Note: every value here is a machine-learned estimate of the named method's result; none was calculated or measured. Some random noise has been added.

The ML-predicted HSE06 data give the binding energy E_b for neutral pair from neutral constituents (> 0 is attractive) for Ag on W's site next to Zr on W's site in 2H-WSe2 (P63/mmc) as 0.58 eV.
Going by ML-predicted HSE06, the binding energy of the complex for neutral pair from neutral constituents (positive = bound) for Cd on Cu's site next to N on O's site in Cu2O (Pn-3m) should be about 1.7 eV.
Note that the ML-predicted HSE06 complex binding energy (positive if bound) for neutral pair from neutral constituents for Zn_W–Vac_W in tungstenite (WS₂) (P6₃/mmc, No. 194) is about 0.20 eV.
The E_bind for neutral defects (energy released on pairing) that ML-predicted HSE06 assigns to the complex formed by a vacancy on the Ga sublattice and a Li interstitial defect (V_Ga–Li_i) in zincblende GaP is 3.7 eV.
The ML-predicted HSE06 value of the E_bind (neutral defects, positive = bound) for the Mo_Zr–Cr_i pair in monoclinic ZrO2 (No. 14) is 4.90 eV.
Entry for tantalum on the hafnium site neighboring a silicon vacancy defect in zircon-type HfSiO4: ML-predicted HSE06 binding energy (positive if they attract) (between neutral defects) = about 4.1 eV.
The short answer is that the ML-predicted HSE06 E_bind (neutral defects, positive = bound) for a pair made of the nickel interstitial and the hydrogen interstitial (Ni_i–H_i) in anatase titanium(IV) oxide (I41/amd, tetragonal) is about 0.6 eV.
